Estimates, from a fitted model

pretty sure the ML-estimated Debye temperature θ_D of tetragonal Pr0.931Ce0.049Sb0.81Te1.21 (space group P4/nmm) is 220 K
pretty sure the ML-estimated Vickers hardness of Tm2NiGe2 is 5.6 GPa
pretty sure the ML-estimated E_g of Bi1.5Sb0.5Te1.81Se1.19 is 0.19 electronvolts
pretty sure the ML-estimated E_g of Cu4B6O12S is 3.2 electronvolts
pretty sure the ML-estimated elastic stiffness constant C12 of Ga3In is 35 GPa
pretty sure the ML-estimated E_g of Ag8PbS6 is 1.0 electronvolts
pretty sure the ML-estimated lattice constant c of hexagonal Mg6Te2Os [P-62m] is 6.06 Å
pretty sure the ML-estimated E_g of Li4Ca3S2O11 is 8.3 electronvolts